Formula; Symmetry; System; Functional; Remark; Result
ordered Ge0.1Si0.9C; Pmm2; -; ML-r²SCAN; -; modulus of elasticity in shear 204 GPa
a-ZrO2 with a NbMg metal gate; -; -; ML-r²SCAN; a learned potential made the glass; unrelaxed interfacial separation energy per unit area 2.08 J m-2
a-AsSbTeS (atomic ratio As:Sb:Te:S = 6:4:71:19); -; -; an ML model of a learned potential; -; density (d) 5.30 g/cc
InAlSb (In content 6.25%)/InGaSb (In content 56.25%) interface on a (001) In0.25Al0.75Sb substrate; -; -; ML-HSE06 with spin–orbit coupling; this method failed a lab check; conduction band lineup (In0.5625Ga0.4375Sb measured from In0.0625Al0.9375Sb) -0.74 eV
NaTlF4; P6_3mc; -; ML-r²SCAN; -; m_h 6.4 m₀
KTl3Se2; C2/m; -; ML-r2SCAN+rVV10; -; formation enthalpy -0.65 eV atom⁻¹
(0001) Ba2SrIn2Sn4 surface; P31m; -; ML-r2SCAN+rVV10; -; surface energy σ 0.72 J m-2
Ba4In2O; P2_1/m; -; ML-r²SCAN; -; modulus of elasticity in shear 9.1 GPa
K2Y6Te9; P-31m; -; ML-r2SCAN+rVV10; -; modulus of elasticity in shear 19.2 GPa
BaTi2F10; C2/c; -; ML-r²SCAN; -; high-frequency dielectric constant ε_∞ 2.56
In0.0625Al0.75Ga0.1875As/AlGaP (Al content 56.25%) interface on a (001) InP substrate; -; -; ML-HSE06 with spin–orbit coupling; this method failed a lab check; conduction band lineup (Al0.5625Ga0.4375P measured from In0.0625Al0.75Ga0.1875As) -0.36 eV
(100) zinc tin antimonide surface; Pna2_1; -; ML-r2SCAN+rVV10; -; surface energy σ 0.57 J m-2
WMoSeS3; P-6m2; (10-13) surface, from the bulk band edges; ML-HSE; -; IP 5.34 eV
PtZn6; Fm-3m; -; ML-r²SCAN; -; formation enthalpy -0.24 eV atom⁻¹
ZnS (001) covered by YPt3; -; -; ML-r2SCAN with HSE06 band edges; this method failed a lab check; n-type Schottky barrier height 1.12 eV
La2ScAlO6; P2_1/c; N substituting for O; ML-HSE; further charges may be stable; transition level ε(0/1-) measured from the VBM 2.04 eV